Rough figures, taken from calculations and perturbed at random

Formula; Symmetry; Case; Functional; Remark; Transition level above valence band (+6/+4) [eV]
monoclinic HfO2; P21/c; C_O substitution; approximate HSE06; "the host may rearrange around C_O(+6); C_O(+6) may not be converged"; 1.47